| Crystal | Space group | System | Method | Remark | Result |
|---|---|---|---|---|---|
| K₄MgP₂ | R-3m, #166 | neutral potassium vacancy, potassium chemical potential at its upper limit | ML-r²SCAN+rVV10 | - | formation energy 1.6 eV |
| LaSe in contact with AlP(001) | - | - | ML-r2SCAN | - | areal energy density of the interface 0.6 J/m^2 |
| Ti-terminated CaTiO₃(010)–Pt(111) interface | - | - | ML-r²SCAN+rVV10 with HSE06 band edges | - | electron Schottky barrier 1.1 eV |
| Zr₃CuBi₇ | Pnma, #62 | (120) surface | ML-RPBE | - | RPBE-calculated carbon adsorption energy ΔE_C* 2.8 eV |
| Zn3AgP3O9F5 | P4/mnc | (211) surface, from the bulk band edges | ML-HSE06 | - | valence band maximum below the vacuum level 8.7 eV |
| hexagonal WC(11-20) contact to orthorhombic ScAlN₂(100) [wurtzite (11-20)], coincidence cell 2 | - | - | ML-r²SCAN+rVV10 with HSE06 band edges | this method failed a lab check | electron Schottky barrier 1.6 eV |
| C₁₂H₁₀O₁₂Pb₃ | P1, #1 | - | ML-r²SCAN+U and HSE06 | - | total (electronic + ionic) dielectric constant 9 |
| NiGeRuO₅ | Cc, #9 | - | ML-HSE06 | - | predicted energy gap 1.8 eV |